Rough figures, taken from calculations and perturbed at random.

We consider the complex formed by Al incorporated on the Si sublattice and an O vacancy defect (Al<sub>Si</sub>–Vac<sub>O</sub>) in zircon-type ZrSiO<sub>4</sub>, for which the approximate HSE06 complex binding energy (positive means attraction) for neutral pair from neutral constituents is about 3.3 eV.
Using approximate PBE0, we find that the E(+2/+1) - E<sub>VBM</sub> for the complex formed by Ge incorporated on the Zr sublattice and La incorporated on the Zr sublattice (Ge<sub>Zr</sub>–La<sub>Zr</sub>) in monoclinic ZrO<sub>2</sub> (P2<sub>1</sub>/c, #14) (remark: the host may rearrange around Ge_Zr–La_Zr(+1)) is 0.8 eV.
What does approximate HSE06 give for the complex binding energy (positive means attraction) for neutral pair from neutral constituents of the complex formed by B incorporated on the Ga sublattice and Sn incorporated on the Ga sublattice (B<sub>Ga</sub>–Sn<sub>Ga</sub>) in zinc-blende GaAs (F-43m, #216)? 0.2 eV.
In approximate r2SCAN, the migration energy (E<sub>m</sub>) for three-dimensional transport associated with P migration by the interstitial mechanism in YOF (R-3m, rhombohedral, charge -1) is about 0.84 eV.
The entry for monolayer BiOCl stacked on monolayer phosphorene records the approximate r²SCAN+rVV10 with HSE06 band edges conduction band discontinuity ΔE<sub>c</sub> (positive if higher in BiOCl) as -0.9 eV.
Method: approximate r2SCAN; property: highest TS energy among impurity hops; structure: Vac<sub>Be</sub>-mediated Ti<sub>Be</sub> diffusion in wurtzite BeO (P6<sub>3</sub>mc, #186, q=0); value: about 0.96 eV.
In the approximate r2SCAN description of the complex formed by Se incorporated on the As sublattice and Sn incorporated on the Ga sublattice (Se<sub>As</sub>–Sn<sub>Ga</sub>) in zinc-blende GaAs, the complex binding energy (positive means attraction) for Se<sub>As</sub><sup>•</sup> + Sn<sub>Ga</sub><sup>•</sup> → (Se<sub>As</sub>-Sn<sub>Ga</sub>)<sup>••</sup> is about -0.91 eV.
Note that the approximate HSE06 E<sub>CBM</sub> - E(−1/−2) for the complex formed by Be incorporated on the Ga sublattice and a Ga vacancy defect (Be<sub>Ga</sub>–Vac<sub>Ga</sub>) in CuAu-I ordered In<sub>0.5</sub>Ga<sub>0.5</sub>As (P-4m2, #115, atomically ordered alloy) (remark: Be_Ga–v_Ga(-1) can rearrange into a lower defect; Be_Ga–v_Ga can rearrange into a lower defect) is 0.15 eV.
With the approximate HSE06 functional, the metastable E<sub>CBM</sub> - E(0/−1) for a Ga vacancy defect (Vac<sub>Ga</sub>) in InGaZnO<sub>4</sub> (indium gallium zinc oxide) (P2/m, #10, atomically ordered alloy) (remark: the host may rearrange around v_Ga(0); v_Ga can rearrange into a lower defect) works out to about 0.94 eV.
The approximate r2SCAN value of the E(−2/−3) - E<sub>VBM</sub> for the complex formed by As incorporated on the Si sublattice and a Si vacancy defect (As<sub>Si</sub>–Vac<sub>Si</sub>) in 4H-SiC (remark: As_Si–v_Si can rearrange into a lower defect) is 2.64 eV.
Checked the approximate PBE0 complex binding energy (positive means attraction) for Al<sub>Hf</sub>′ + La<sub>Zr</sub>′ → (Al<sub>Hf</sub>-La<sub>Zr</sub>)′′ for the complex formed by Al incorporated on the Hf sublattice and La incorporated on the Zr sublattice (Al<sub>Hf</sub>–La<sub>Zr</sub>) in ordered Hf<sub>0.5</sub>Zr<sub>0.5</sub>O<sub>2</sub> (Pc, #7, atomically ordered alloy) (remark: Al_Hf–La_Zr can rearrange into a lower defect) and got 0.0 eV.
